Bi2TeO2 [No. 166], Cd_Bi, growth conditions most conducive to defect formation by ML-r²SCAN+rVV10 with HSE06 band edges (remark: further charges may be stable) → formation energy with Fermi level in mid gap 0.59 eV
amorphous Si52La22Al16Sr10 oxide by ML-DFT-r2SCAN (remark: a learned potential made the glass) → formation energy -3.21 eV/atom
GaSnAgTeSe2 [No. 20] by ML-DFT-r2SCAN → shear modulus 15.6 GPa
W-Rh compound W8Rh [No. 148] by ML-DFT-r2SCAN → formation energy 0.05 eV/atom
C [P63/mmc], dilute Ir solute by ML-r²SCAN+rVV10 → heat of solution from its element 5.61 eV
Sr24Eu6RuO34 [R-3] by ML-r²SCAN, quasi-harmonic to first order → mean linear thermal expansion at 300 K by r2SCAN 11.9 10⁻⁶/K
a-Mg0.9Hf0.1O1.1/4H-SiC heterojunction by ML-r²SCAN with hybrid band edges (remark: a learned potential made the glass; this method failed a lab check) → electron barrier -0.03 eV
single-layer PtSe2 contacted by Ru(10-10) by ML-r²SCAN+rVV10 → unrelaxed work of separation 2.58 J/m²
Ca-Sc-Ga compound CaSc2Ga9 [No. 123] by ML-DFT-r2SCAN → shear modulus 37.8 GPa
yttrium copper manganese oxide Y2CuMnO6 [No. 14] by ML-DFT-HSE06 (remark: without LO-TO splitting) → highest zone-center phonon 641 cm-1
vanadium carbide V3C8 [No. 148] by ML-DFT-r2SCAN → estimated band gap 0.00 eV
glassy BaO-Nb2O5 (molar ratio 74.2:25.8) by ML-r²SCAN with HSE06's shift (remark: a learned potential made the glass; this method failed a lab check) → estimated Tauc gap 4.88 eV
elemental silver, single calcium impurity atom by ML-DFT-r2SCAN → heat of solution from its element -0.38 eV
RaLaGaGeO6 [P-1] by ML-r²SCANh → estimated band gap 3.89 eV
lithium bismuth selenide LiBi3Se5 [No. 12] by ML-r²SCAN+rVV10 → static dielectric constant 94
Mg3Ga2Sn2 [C2/m] by ML-DFT-r2SCAN → plasma frequency 5.41 eV
K2TiI4Cl2 [C2/c] by ML-r²SCAN+rVV10 → hole mass 0.95 m_e
Cu14Ti2Ca3As10P4 [No. 10], (100) face by ML-RPBE → adsorption energy of N by RPBE 0.50 eV
TlN2O6 [No. 1] by ML-DFT-r2SCAN → formation energy -0.39 eV/atom
potassium aluminum germanide KAlGe [No. 129] by ML-DFT-r2SCAN → bulk modulus 25.5 GPa
WPt on amorphous HfSiO4 by ML-DFT-r2SCAN (remark: a learned potential made the glass; this method failed a lab check) → effective work function 4.78 eV
In0.25Al0.5625Ga0.1875As/InP0.8125As0.1875 heterojunction grown on In0.25Ga0.75As(001) by ML-HSE06 with spin–orbit coupling (remark: this method failed a lab check) → hole barrier from the first layer into the second -0.05 eV
Ta-Cu-Ir compound Ta2CuIr [No. 38] by ML-DFT-r2SCAN → plasma frequency 4.03 eV
In0.5625Al0.0625Ga0.375As/InP0.5As0.5 heterojunction grown on GaAs0.5Sb0.5(001) by ML-HSE06 with spin–orbit coupling (remark: this method failed a lab check) → electron barrier from the first layer into the second 0.04 eV
sodium cadmium aluminum telluride NaCd2AlTe4 [No. 121] by ML-DFT-HSE06 → electronic permittivity 6.13
BaTi0.75Sn0.25O3/PbTi0.5Hf0.5O3 heterojunction grown on AgNbO3(001) by an ML model of a dielectric-dependent hybrid with spin–orbit coupling (remark: this method failed a lab check) → hole barrier from the first layer into the second -1.10 eV
Mo-Zn compound Mo6Zn7 [No. 166], (0001) face by an ML model of the study of adsorption in HSE06+D4 (starting from r²SCAN's structures) → adsorption energy of H by HSE06+D4 -1.01 eV
cesium thallium lithium iodide CsTlLi2I4 [No. 124] by ML-r²SCAN+rVV10 → estimated band gap 3.31 eV
palladium [No. 194], single hafnium impurity atom by ML-DFT-r2SCAN → heat of solution from its element -3.67 eV
glassy Al0.56Hf0.33Si0.11O1.34N0.25 by ML-r²SCAN with HSE06's shift (remark: a learned potential made the glass; this method failed a lab check) → estimated Tauc gap 4.73 eV
Cs2GdYO4 [P-3m1] by ML-r²SCAN+rVV10 → hole mass 3.7 m_e
Ca2ZrO4 [Pbam], Cd on Ca's site by ML-r²SCAN with HSE06 band edges (remark: further charges may be stable) → transition level above valence band (+1/0) 0.81 eV